Within ML-HSE06 hybrid DFT, Si on P's site in CaP2 in I4122 (remark: further charges may be stable) is found to have a transition level below conduction band (+1/0) of 1.12 eV.

Within ML-r2SCAN with HSE06 band edges, V on Cd's site in Cu2CdSiSeO3 in Cm (remark: further charges may be stable) is found to have a transition level below conduction band (+1/0) of 0.67 eV.

Within ML-HSE06 hybrid DFT, the point defect $\mathrm{H_{i}}$ in orthorhombic Sc$_{2}$S$_{3}$ (scandium sesquisulfide) in Fddd (remark: further charges may be stable) is found to have a transition level below conduction band (+1/0) of 0.03 eV.

Within ML-r2SCAN+rVV10 with HSE06 band edges, the point defect $\mathrm{Br_{Se}}$ in orthorhombic Rb$_{2}$Pd$_{3}$Se$_{4}$ in Fddd (remark: further charges may be stable) is found to have a transition level below conduction band (+1/0) of 0.65 eV.

Within ML-HSE06 hybrid DFT, Cl on Se's site in CuMg2GaSe4 in I-42m (remark: further charges may be stable) is found to have a transition level below conduction band (+1/0) of 0.22 eV.

Within ML-r2SCAN with HSE06 band edges, the point defect $\mathrm{Li_{i}}$ in tetragonal LiScO$_{2}$ (lithium scandate) in I$\bar{4}$2d (remark: further charges may be stable) is found to have a transition level below conduction band (+1/0) of 0.54 eV.

Within ML-HSE06 hybrid DFT, thulium incorporated on the silver sublattice in wurtz-kesterite Ag₂CdSnS₄ (remark: further charges may be stable; 4f levels left out) is found to have a transition level below conduction band (+1/0) of 0.13 eV.

Within ML-r2SCAN with HSE06 band edges, the point defect $\mathrm{Pd_{Ca}}$ in monoclinic CsCaVS$_{4}$ in P2$_{1}$/m (remark: further charges may be stable) is found to have a transition level below conduction band (+1/0) of 1.99 eV.

The point defect $\mathrm{H_{i}}$ in rhombohedral ZrS$_{2}$ (zirconium(IV) sulfide) in R$\bar{3}$m was studied in ML-HSE06 hybrid DFT (remark: further charges may be stable), where its transition level below conduction band (+1/0) equals 0.00 eV.

Within ML-DD-RSH-CAM, the point defect $\mathrm{Ru_{Cu}}$ in tetragonal LiCu$_{2}$PSe$_{4}$ in I$\bar{4}$2m (remark: further charges may be stable) is found to have a transition level below conduction band (+1/0) of 1.17 eV.

Within ML-r2SCAN+rVV10 with HSE06 band edges, the point defect $\mathrm{Al_{Zn}}$ in cubic ordered Hg$_{0.75}$Zn$_{0.25}$S in P$\bar{4}$3m (remark: further charges may be stable) is found to have a transition level below conduction band (+1/0) of 0.01 eV.

Interstitial Bi in Bi2O3 in Fdd2 was studied in ML-r2SCAN with HSE06 band edges (remark: further charges may be stable), where its transition level below conduction band (+1/0) equals 0.58 eV.

Gold substituting for tellurium in copper vanadium telluride in P4̄3m, No. 215 was studied in ML-r2SCAN+rVV10 with HSE06 band edges (remark: further charges may be stable), where its transition level below conduction band (+1/0) equals 0.92 eV.

Within ML-r2SCAN with HSE06 band edges, Cl on O's site in Li4SiO4 in P-1 (remark: further charges may be stable) is found to have a transition level below conduction band (+1/0) of 1.47 eV.

The point defect $\mathrm{Al_{C}}$ in triclinic Sr$_{5}$Re$_{2}$C$_{7}$ in P$\bar{1}$ was studied in ML-HSE06 hybrid DFT (remark: further charges may be stable), where its transition level below conduction band (+1/0) equals 1.02 eV.

Within ML-r2SCAN with HSE06 band edges, the point defect $\mathrm{Li_{i}}$ in orthorhombic Ca$_{2}$Si (dicalcium silicide) in Pnma (remark: further charges may be stable) is found to have a transition level below conduction band (+1/0) of 0.03 eV.

Fe on Hf's site in HfS2 in R-3m was studied in ML-r2SCAN+rVV10 with HSE06 band edges (remark: further charges may be stable), where its transition level below conduction band (+1/0) equals 1.57 eV.

The point defect $\mathrm{F_{O}}$ in orthorhombic ordered Sn$_{0.25}$Ge$_{0.75}$O$_{2}$ in Immm was studied in ML-r2SCAN with HSE06 band edges (remark: further charges may be stable), where its transition level below conduction band (+1/0) equals 0.00 eV.

The point defect $\mathrm{In_{Cd}}$ in monoclinic Ag$_{2}$CdSnSe$_{4}$ in Pc was studied in ML-r2SCAN+rVV10 with HSE06 band edges (remark: further charges may be stable), where its transition level below conduction band (+1/0) equals 0.01 eV.

N vacancy in PtO2N2 in R-3m was studied in ML-HSE06 hybrid DFT (remark: further charges may be stable), where its transition level below conduction band (+1/0) equals 2.78 eV.

Within ML-DD-RSH-CAM, the point defect $\mathrm{Sn_{As}}$ in monoclinic Mg$_{3}$(AsO$_{4}$)$_{2}$ (magnesium orthoarsenate) in P2$_{1}$/c (remark: further charges may be stable) is found to have a transition level below conduction band (+1/0) of 5.62 eV.

The point defect $\mathrm{Mn_{Li}}$ in tetragonal Li$_{2}$CN$_{2}$ (lithium carbodiimide) in I4/mmm was studied in ML-r2SCAN with HSE06 band edges (remark: further charges may be stable), where its transition level below conduction band (+1/0) equals 1.53 eV.

Lu on Hg's site in BaLu2HgS5 in I4/mcm was studied in ML-HSE06 hybrid DFT (remark: further charges may be stable), where its transition level below conduction band (+1/0) equals 0.06 eV.

Within ML-HSE06 hybrid DFT, the point defect $\mathrm{Te_{Si}}$ in orthorhombic Li$_{2}$Ca$_{2}$SiTe in Pmc2$_{1}$ (remark: further charges may be stable) is found to have a transition level below conduction band (+1/0) of 0.06 eV.